Estimates, from a fitted model

For each compound: ML-estimated ΔH_f [eV atom⁻¹]; ML-estimated bulk modulus [GPa]; ML-estimated heat conductivity [W/(m K)]; ML-estimated average volume per atom [Å³]; ML-estimated Debye temperature [K]
GdSn: -0.8 61 14.2 28 229
AuLi3Se2 (I4132, No. 214): -1.0 37.2 1.44 18.7 219
CIr: 0.21 311 53 10.6 356
Br2H4MgO2: -1.4 21.4 1.60 14.4 259
NaH3F4: -2.0 16.8 2.72 11.0 306
Br5Ce2: -2.2 25.2 0.81 32 161
PdSb3: -0.28 83 12.1 25 210
C6Ga4Mo3: -0.02 179 18.2 11.7 502